Task: estimate the ML model of the study of adsorption in HSE06+D4 (starting from r²SCAN's structures) result for the (01-18) surface of Ti3N2 (R-3m).
Answer: adsorption energy of H by HSE06+D4 -1.35 eV